Estimated by a model fitted to DFT

P-31m Ta2N(0001) on Im-3m W(111) by ML-r2SCAN+rVV10 → work of separation 5.42 J m⁻²
Fm-3m Cu(111) on P21/c Ag2SiS3(001) by ML-r2SCAN+rVV10 (remark: this method failed a lab check: work of separation) → work of separation 1.16 J m⁻²
cubic ZnSe2(110)/cubic CuCl(110) by ML-r2SCAN+rVV10 → work of separation 0.62 J m⁻²
orthorhombic CrB(111)/SiO2(100) [P41212] by ML-r2SCAN+rVV10 (remark: this method failed a lab check: work of separation) → work of separation 2.13 J m⁻²
cubic TiRu(100)/orthorhombic YAlO3(110) by ML-r2SCAN+rVV10 (remark: this method failed a lab check: work of separation) → work of separation 2.12 J m⁻²
orthorhombic Ba3P4(100)/cubic FeSi(100) by ML-r2SCAN+rVV10 → work of separation 1.98 J m⁻²
Pm-3m LaZn(111) on Pm-3m MgAg(111) by ML-r2SCAN+rVV10 → work of separation 2.17 J m⁻²
bcc Cr(111)/tetragonal MoO2(001) by ML-r2SCAN+rVV10 → work of separation 3.26 J m⁻²